Approximate values: calculated results with some random noise added.

Property: dopant energy in bulk In0.5Al0.5P relative to bulk In0.5Ga0.5P; system: substitutional O on the P site at the In0.5Al0.5P/In0.5Ga0.5P(001) interface (1.55 × 10¹⁴ atoms per square centimeter); approximate r2SCAN value: about -0.85 eV.
System: S in place of P at the interface of In0.5Al0.5P on In0.5Ga0.5P(001) (1.55×10¹⁴ per cm²); functional: approximate HSE06; dopant energy in bulk In0.5Al0.5P relative to bulk In0.5Ga0.5P: -0.09 eV.
[approximate r2SCAN] The dopant energy in bulk In0.5Al0.5As relative to bulk InP for Sb incorporated on As or P sites at the In0.5Al0.5As/InP(001) heterojunction interface (1.43 × 10¹⁴ atoms per square centimeter) is about 0.03 eV.
The approximate HSE06 number for the dopant energy in bulk In0.5Al0.5As relative to bulk In0.5Ga0.5As of N in place of As at the interface of In0.5Al0.5As on In0.5Ga0.5As(001) (1.44×10¹⁴ per cm²) is about -0.71 eV.
This section concerns In_Ge or In_Si at the Ge/Si(110) interface (1.59 × 10¹⁴ atoms per square centimeter), whose impurity energy in bulk germanium relative to bulk silicon in approximate HSE06 is -0.54 eV.
[approximate r2SCAN] The dopant energy in bulk In0.25Ga0.75N relative to bulk GaN for P in place of N at the interface of In0.25Ga0.75N on GaN(0001) (2.85×10¹⁴ per cm²) is about -0.17 eV.
With the approximate r2SCAN functional, the energy to move the dopant from the silicon interior to the Si0.75Ge0.25 interior for selenium occupying Ge or Si lattice sites at the interface of Si0.75Ge0.25 on (110)-oriented silicon (1.19 × 10¹⁴ atoms per square centimeter) (remark: the alloy is an ordered stand-in) works out to about -0.09 eV.
As for Zn incorporated on Al or Ga sites at the Al0.25Ga0.75N/GaN(0001) heterojunction interface (2.85 × 10¹⁴ atoms per square centimeter), the dopant energy in bulk Al0.25Ga0.75N relative to bulk GaN with approximate r2SCAN comes out at about -0.05 eV.
This section concerns Zn in place of Al or Ga at the interface of Al0.25Ga0.75N on GaN(0001) (2.85×10¹⁴ per cm²), whose dopant energy in bulk Al0.25Ga0.75N relative to bulk GaN in approximate HSE06 is 0.07 eV.
According to approximate HSE06, the energy to move the dopant from the silicon interior to the Si0.5Ge0.5 interior for sulfur occupying Ge or Si lattice sites at the interface of Si0.5Ge0.5 on (111)-oriented silicon (1.95 × 10¹⁴ atoms per square centimeter) (remark: the alloy is an ordered stand-in) equals about 0.07 eV.
Property: dopant energy in bulk Al0.25Ga0.75As relative to bulk GaAs; system: O in place of As at the interface of Al0.25Ga0.75As on GaAs(001) (1.56×10¹⁴ per cm²); approximate HSE06 value: about -0.67 eV.
